{"formula": "orthorhombic In3AgMg2", "sg": "#25", "xc": "ML-r²SCAN", "predicted energy band gap [eV]": 0.00}
{"formula": "hexagonal LiCu7BeO8Se2Cl9", "sg": "#194", "xc": "ML-r²SCAN+U", "predicted energy band gap [eV]": 1.10}